Neural-network predictions for possibly hypothetical materials (not first-principles results):

When Cs2RuO2S (space group Cmcm) is calculated with ML-r²SCAN shifted to the HSE06 gap, the double refraction for 589 nm light is 0.63.